crystal & symmetry & system & functional & ionization potential [eV] \\
\hline
Hf1 Nb2 O5 & #2 & (010) surface plane & ML-r2SCAN+rVV10 & 4.16 \\
F6 Sn2 Sr1 & #162 & (10$\bar{1}$1) surface plane & ML-r2SCAN & 6.10 \\
Cl6 Li1 Na1 U1 & #163 & (3$\bar{1}$$\bar{2}$1) surface plane & ML-r2SCAN+U+rVV10 & 6.53 \\
As4 B2 O9 & #176 & (12$\bar{3}$0) surface plane & ML-r2SCAN & 6.47 \\
O8 Sb2 Te1 & #14 & (100) surface plane & ML-r2SCAN & 7.96 \\
Br2 Cl2 Mo1 & #13 & (001) surface plane & ML-r2SCAN & 6.69 \\
O4 Rb1 Tc1 & #15 & (10$\bar{1}$) surface plane & ML-r2SCAN & 7.75 \\
F6 Li1 Na1 Pb1 & #163 & (0001) surface plane & ML-r2SCAN & 9.60 \\
La2 Np1 Te6 Tl3 & #12 & (010) surface plane & ML-r2SCAN & 4.51 \\
Sr2Sn3(PO4)2(SeO3)2 & P21/c & (010) surface & ML-r2SCAN & 5.90 \\
Cl11 Mg1 Sc3 & #2 & (100) surface plane & ML-r2SCAN+rVV10 & 8.25 \\
Ga1 Li1 Te2 & #122 & (110) surface plane & ML-r2SCAN & 5.77 \\
Br6 K5 Rb1 & #12 & (001) surface plane & ML-r2SCAN+rVV10 & 6.15 \\
Al1 Ge1 O4 Tl1 & #13 & (10$\bar{1}$) surface plane & ML-r2SCAN & 6.46 \\
Ca1 F4 Zn1 & #123 & (101) surface plane & ML-r2SCAN+rVV10 & 8.18 \\
O4 Zr1 & #11 & (100) surface plane & ML-r2SCAN+rVV10 & 6.90 \\
Ba1 Mg1 O2 & #33 & (110) surface plane & ML-r2SCAN+rVV10 & 3.34 \\
Gd1 Hg7 Li1 S8 Se8 Zn7 & #8 & (010) surface plane & ML-r2SCAN+rVV10 & 5.92 \\
Bi3Al3Mo2S13 & P312 & (2-1-12) surface & ML-r2SCAN+rVV10 & 5.39 \\
B2 O6 Rh1 Y1 & #13 & (010) surface plane & ML-r2SCAN & 5.75 \\
Mo1 O6 Sr4 & #15 & (11$\bar{1}$) surface plane & ML-r2SCAN+U+rVV10 & 2.29 \\
Al2 O8 Sr3 Zr1 & #164 & (0001) surface plane & ML-r2SCAN+rVV10 & 4.85 \\
BaMnF4 & P-1 & (2-11) surface & ML-r2SCAN+U+rVV10 & 5.41 \\
La1 O6 Pd1 Sb1 & #149 & (0001) surface plane & ML-r2SCAN & 4.28 \\